Sample: Ba₂CuTe₀.₄S₀.₆O₆. Known ML-estimated Debye temperature Θ_D: 300 K.